Estimated by a model fitted to DFT

crystal & theory & remark & work of separation W_sep [J m-2] \\
\hline
tetragonal Pt₃Ge(112)/cubic ZnS(110) junction & ML-r2SCAN+rVV10 & this method failed a lab check: work of separation & 1.28 \\
P63/mmc Ti(10-10) on P42/mnm TaO2(110) & ML-r2SCAN+rVV10 & - & 4.28 \\
hexagonal Co(101̄0)/hexagonal TaS₂(0001) junction & ML-r2SCAN+rVV10 & - & 1.69 \\
fcc Rh(110)/monoclinic Ni₃Sn₄(201̄) junction & ML-r2SCAN+rVV10 & - & 3.87 \\
tetragonal Hf₃Te₂(001)/orthorhombic Cu₂GeTe₃(010) junction & ML-r2SCAN+rVV10 & - & 0.31 \\
tetragonal YB₄(100)/rhombohedral NaHoS₂(0001) junction & ML-r2SCAN+rVV10 & this method failed a lab check: work of separation & 1.79 \\
body-centered tetragonal In(110)/wurtzite-stannite Cu₂MgSiSe₄(010) junction & ML-r2SCAN+rVV10 & this method failed a lab check: work of separation & 0.44 \\
monoclinic Pt₆Si₅(001)/trigonal Ag₂F(101̄0) junction & ML-r2SCAN+rVV10 & - & 1.89 \\
Pm-3m LaCd(100) on Pm-3m ZrIr3(111) & ML-r2SCAN+rVV10 & - & 3.39 \\
spinel Co₃O₄(111)/antifluorite Li₂O(111) junction & ML-r2SCAN+rVV10 & - & 1.78 \\
R32 Ni3Se2(10-11) on I-42d CdGeAs2(100) & ML-r2SCAN+rVV10 & this method failed a lab check: work of separation & 1.08 \\
rhombohedral Cs₂O(0001)/hexagonal GaN(0001)B junction & ML-r2SCAN+rVV10 & - & 0.85 \\